Predictions of a model fitted to DFT for known or invented materials

[ML-r2SCAN meta-GGA] Ni3Al2TiO8 [R-3m], neutral O vacancy, O-rich: formation energy = 5.48 eV
[ML-r2SCAN meta-GGA] CuRh6Mn2 [P42/mnm]: plasma frequency = 3.38 eV
[ML-r2SCAN with HSE06 band edges] In2S3 [P61], P on the S site (P_S) (remark: further charges may be stable): transition level above valence band (0/-1) = 0.92 eV
[ML-r2SCAN meta-GGA] glassy Co0.64B0.19Ni0.17 (remark: a learned potential made the glass): density = 8.42 g/cm³